{"compound": "Sc6Bi5Te(131) slab", "space_group": "C2/m", "method": "ML-r2SCAN+rVV10", "average surface stress (f_xx + f_yy)/2 (positive in tension) [N/m]": 1.50}
{"compound": "CsCl-type TiIr(100) slab", "method": "ML-r²SCAN", "average surface stress (f_xx + f_yy)/2 (positive in tension) [N/m]": 2.82}
{"compound": "InMnVF6", "space_group": "P312", "system": "(2-1-14) surface", "method": "ML-r2SCAN+U", "average surface stress (f_xx + f_yy)/2 (positive in tension) [N/m]": 0.13}
{"compound": "Sn22H24CuBi4O4(111) slab", "space_group": "P-1", "method": "ML-r2SCAN+rVV10", "average surface stress (f_xx + f_yy)/2 (positive in tension) [N/m]": 0.24}
{"compound": "Ta3Ti9Pd2O6(11-20) slab", "space_group": "R3m", "method": "ML-r²SCAN", "average surface stress (f_xx + f_yy)/2 (positive in tension) [N/m]": 1.82}
{"compound": "Ba2Pb2Te5(010) slab", "space_group": "Pna21", "method": "ML-r2SCAN+rVV10", "average surface stress (f_xx + f_yy)/2 (positive in tension) [N/m]": 0.25}
{"compound": "LZC (Li2ZrCl6)", "space_group": "P42/mnm", "system": "(101)-oriented surface", "method": "ML-r2SCAN+rVV10", "average surface stress (f_xx + f_yy)/2 (positive in tension) [N/m]": 0.06}
{"compound": "SrTi5O10(001) slab", "space_group": "P21/m", "method": "ML-r²SCAN", "average surface stress (f_xx + f_yy)/2 (positive in tension) [N/m]": 0.28}
{"compound": "In(SeO3)F", "space_group": "P21/m", "system": "(100) surface", "method": "ML-r²SCAN", "average surface stress (f_xx + f_yy)/2 (positive in tension) [N/m]": 0.70}
{"compound": "Rb4TeSe", "space_group": "P21/m", "system": "(11-2) surface", "method": "ML-r2SCAN+rVV10", "average surface stress (f_xx + f_yy)/2 (positive in tension) [N/m]": 0.15}
{"compound": "Mg4Ag3(001) slab", "space_group": "I4/mmm", "method": "ML-r²SCAN", "average surface stress (f_xx + f_yy)/2 (positive in tension) [N/m]": 0.86}
{"compound": "BaCaCuTe3(010) slab", "space_group": "C2/m", "method": "ML-r²SCAN", "average surface stress (f_xx + f_yy)/2 (positive in tension) [N/m]": 0.18}
{"compound": "AgNH2(01-15) slab", "space_group": "R-3m", "method": "ML-r²SCAN", "average surface stress (f_xx + f_yy)/2 (positive in tension) [N/m]": 0.16}
{"compound": "MgHfRhIr(100) slab", "space_group": "F-43m", "method": "ML-r²SCAN", "average surface stress (f_xx + f_yy)/2 (positive in tension) [N/m]": 2.24}
{"compound": "Y3AlSi3(20-1) slab", "space_group": "C2/m", "method": "ML-r²SCAN", "average surface stress (f_xx + f_yy)/2 (positive in tension) [N/m]": 1.21}
{"compound": "holmium orthophosphate (HoPO4)", "space_group": "C2/c", "system": "(010)-oriented surface", "method": "ML-r²SCAN", "average surface stress (f_xx + f_yy)/2 (positive in tension) [N/m]": 1.28}